* junction between AlAs0.375Sb0.625 and GaAs0.0625Sb0.9375, pseudomorphic on InAs(001): ML-HSE06 with spin–orbit coupling (remark: this method failed a lab check) hole barrier from the first layer into the second layer -0.6 eV
* junction between In0.5Ga0.5P and AlAs0.5625Sb0.4375, pseudomorphic on In0.375Ga0.625As(001): ML-HSE06 with spin–orbit coupling (remark: this method failed a lab check) hole barrier from the first layer into the second layer -0.3 eV
* In0.4375Ga0.5625As/In0.0625Al0.9375As0.5625P0.4375 on GaAs(001): ML-HSE06 with spin–orbit coupling (remark: this method failed a lab check) hole barrier from the first layer into the second layer 0.8 eV
* junction between AlAs0.9375P0.0625 and In0.125Ga0.875As0.875Sb0.125, pseudomorphic on InP(001): ML-HSE06 with spin–orbit coupling (remark: this method failed a lab check) hole barrier from the first layer into the second layer -0.6 eV
* junction between In0.875Ga0.125As and Al0.75Ga0.25As0.5P0.5, pseudomorphic on InP(001): ML-HSE06 with spin–orbit coupling (remark: this method failed a lab check) hole barrier from the first layer into the second layer 0.5 eV
* junction between ZnS0.875Te0.125 and ZnS0.25Se0.75, pseudomorphic on GaAs(001): ML-HSE06 with spin–orbit coupling (remark: this method failed a lab check) hole barrier from the first layer into the second layer 0.1 eV
* junction between In0.625Al0.0625Ga0.3125As and In0.75Al0.25As, pseudomorphic on InP(001): ML-HSE06 with spin–orbit coupling (remark: this method failed a lab check) hole barrier from the first layer into the second layer 0.1 eV
* junction between In0.6875Al0.25Ga0.0625As and Hg0.0625Cd0.9375S0.75Se0.25, pseudomorphic on GaSb(001): ML-HSE06 with spin–orbit coupling (remark: this method failed a lab check) hole barrier from the first layer into the second layer 0.9 eV
* junction between Si0.8125Ge0.1875 and Si0.5Ge0.5, pseudomorphic on Ge(001): ML-HSE06 with spin–orbit coupling (remark: this method failed a lab check) hole barrier from the first layer into the second layer -0.1 eV
* junction between In0.6875Ga0.3125P0.9375Sb0.0625 and AlAs0.125Sb0.875, pseudomorphic on CdS(110): ML-HSE06 with spin–orbit coupling (remark: this method failed a lab check) hole barrier from the first layer into the second layer -0.6 eV
* junction between GaAs0.5Sb0.5 and MgS, pseudomorphic on GaSb(001): ML-HSE06 with spin–orbit coupling (remark: this method failed a lab check) hole barrier from the first layer into the second layer 2.4 eV
* junction between In0.125Al0.875As and In0.5Al0.25Ga0.25P, pseudomorphic on InP(001): ML-HSE06 with spin–orbit coupling (remark: this method failed a lab check) hole barrier from the first layer into the second layer 0.1 eV
* In0.8125Ga0.1875As/Al0.1875Ga0.8125As on InP(001): ML-HSE06 with spin–orbit coupling (remark: this method failed a lab check) hole barrier from the first layer into the second layer 0.0 eV
* junction between Al0.875Ga0.125Sb and In0.3125Ga0.6875As0.3125Sb0.6875, pseudomorphic on InAs(001): ML-HSE06 with spin–orbit coupling (remark: this method failed a lab check) hole barrier from the first layer into the second layer -0.2 eV
* Ge/Si0.90625Ge0.0625Sn0.03125 on Si0.75Ge0.25(001): ML-HSE06 with spin–orbit coupling (remark: this method failed a lab check) hole barrier from the first layer into the second layer 0.8 eV
* junction between In0.9375Ga0.0625P0.5625Sb0.4375 and In0.125Al0.875Sb, pseudomorphic on GaSb(001): ML-HSE06 with spin–orbit coupling (remark: this method failed a lab check) hole barrier from the first layer into the second layer -0.1 eV
* In0.75Ga0.25As/In0.4375Al0.5625As0.75P0.25 on InP(001): ML-HSE06 with spin–orbit coupling (remark: this method failed a lab check) hole barrier from the first layer into the second layer 0.4 eV
* junction between GaSb and AlAs0.8125Sb0.1875, pseudomorphic on GaSb(110): ML-HSE06 with spin–orbit coupling (remark: this method failed a lab check) hole barrier from the first layer into the second layer 0.7 eV
* junction between In0.1875Ga0.8125As0.0625P0.9375 and AlAs, pseudomorphic on GaAs(110): ML-HSE06 with spin–orbit coupling (remark: this method failed a lab check) hole barrier from the first layer into the second layer 0.2 eV
* junction between In0.8125Ga0.1875As and In0.8125Al0.1875As, pseudomorphic on In0.75Al0.25As(001): ML-HSE06 with spin–orbit coupling (remark: this method failed a lab check) hole barrier from the first layer into the second layer 0.1 eV
* junction between GaAs0.75Sb0.25 and InP, pseudomorphic on GaAs(001): ML-HSE06 with spin–orbit coupling (remark: this method failed a lab check) hole barrier from the first layer into the second layer 0.7 eV
* junction between InP and GaAs0.0625Sb0.9375, pseudomorphic on In0.375Ga0.625Sb(001): ML-HSE06 with spin–orbit coupling (remark: this method failed a lab check) hole barrier from the first layer into the second layer -0.7 eV
* junction between GaSb and GaAs0.0625Sb0.9375, pseudomorphic on In0.5625Al0.4375As(001): ML-HSE06 with spin–orbit coupling (remark: this method failed a lab check) hole barrier from the first layer into the second layer 0.0 eV
* junction between In0.3125Al0.6875N and In0.1875Al0.4375Ga0.375N, pseudomorphic on GaN(0001): ML-HSE06 with spin–orbit coupling (remark: this method failed a lab check) hole barrier from the first layer into the second layer 0.1 eV
* junction between In0.625Ga0.375As and In0.375Al0.625As, pseudomorphic on GaAs(001): ML-HSE06 with spin–orbit coupling (remark: this method failed a lab check) hole barrier from the first layer into the second layer 0.4 eV
* junction between InAs and CdS0.0625Se0.9375, pseudomorphic on InP(001): ML-HSE06 with spin–orbit coupling (remark: this method failed a lab check) hole barrier from the first layer into the second layer 0.9 eV
* In0.1875Al0.25Ga0.5625As/In0.0625Al0.1875Ga0.75As on ZnS0.75Te0.25(001): ML-HSE06 with spin–orbit coupling (remark: this method failed a lab check) hole barrier from the first layer into the second layer 0.0 eV
* junction between Cd0.75Mg0.25S0.3125Se0.625Te0.0625 and In0.375Ga0.625As0.5625Sb0.4375, pseudomorphic on AlAs0.125Sb0.875(001): ML-HSE06 with spin–orbit coupling (remark: this method failed a lab check) hole barrier from the first layer into the second layer -1.4 eV
* junction between In0.625Ga0.375P0.1875Sb0.8125 and In0.3125Al0.375Ga0.3125As0.3125Sb0.6875, pseudomorphic on InAs(001): ML-HSE06 with spin–orbit coupling (remark: this method failed a lab check) hole barrier from the first layer into the second layer 0.3 eV
* In0.5625Al0.4375As0.3125P0.6875/InAs on In0.625Ga0.375P(001): ML-HSE06 with spin–orbit coupling (remark: this method failed a lab check) hole barrier from the first layer into the second layer -0.8 eV
* junction between Hg0.25Mg0.75Se0.8125Te0.1875 and In0.75Al0.25As0.75Sb0.25, pseudomorphic on GaSb(001): ML-HSE06 with spin–orbit coupling (remark: this method failed a lab check) hole barrier from the first layer into the second layer -1.0 eV
* junction between GaAs0.75P0.25 and In0.4375Ga0.5625As, pseudomorphic on GaAs(001): ML-HSE06 with spin–orbit coupling (remark: this method failed a lab check) hole barrier from the first layer into the second layer -0.2 eV